Estimated by a model fitted to DFT

GaAs (110) [F-43m]/PdSe2 (001) [Pbca] by ML-estimated r2SCAN+rVV10 → W_sep 0.38 J m-2